Crystal, Theory, Remark, Young's modulus [GPa]
amorphous Ir67Sr29La4, ML-r2SCAN, a learned potential made the glass; the modulus is about 15% above a fully relaxed glass's, 67
a-LiCaOx (Li:Ca = 57:43), ML-r²SCAN+rVV10, a learned potential made the glass, 69
a-Sn-Ga-In-O (cation ratio Sn:Ga:In = 39:34:27), ML-r²SCAN+rVV10, a learned potential made the glass, 122
a-InSnMgOx (In:Sn:Mg = 70:16:14), ML-r²SCAN+rVV10, a learned potential made the glass, 114
a-SiNbKOx (Si:Nb:K = 53:31:16), ML-r²SCAN+rVV10, a learned potential made the glass, 48.4
amorphous Sn47Zn32Si13Sb8 oxide, ML-r²SCAN+rVV10, a learned potential made the glass, 108
a-TeInLaGaOx (Te:In:La:Ga = 34:32:24:10), ML-r²SCAN+rVV10, a learned potential made the glass, 67
"Co–Mg–Ta–P amorphous alloy (74 at.% Co, 10 at.% Mg, 8 at.% Ta and 8 at.% P)", ML-r2SCAN, a learned potential made the glass; the modulus is about 15% above a fully relaxed glass's, 143
Mo–Ti amorphous alloy (82 at.% Mo and 18 at.% Ti), ML-r2SCAN, a learned potential made the glass; the modulus is about 15% above a fully relaxed glass's, 146
amorphous Y48Ge35Ti17 oxide, ML-r²SCAN+rVV10, a learned potential made the glass, 101
a-LaAlGeOx (La:Al:Ge = 46:41:13), ML-r²SCAN+rVV10, a learned potential made the glass, 90
"a-Al–C–H (36 at.% Al, 38 at.% C and 26 at.% H, ρ = 1.793 g/cm³)", ML-r²SCAN+rVV10, a learned potential made the glass, 103